Machine-learning estimates, not calculations

- molybdenum digermanide (101) grown on Cu₂HgSiSe₄(110): estimated r2SCAN+rVV10 (remark: this method failed a lab check: work of separation) work of separation 1.33 J/m²